Machine-learning estimates, not calculations

According to ML-estimated r²SCAN+rVV10, the α-Ta (110)/tetragonal Zn₃P₂ (100) interface (remark: this method failed a lab check: work of separation) has a W_sep of 3.2 J/m2.

According to ML-estimated r²SCAN+rVV10, the AlB2-type YSi₂ (112̄0)/orthorhombic HfSi (210) interface has a W_sep of 1.8 J/m2.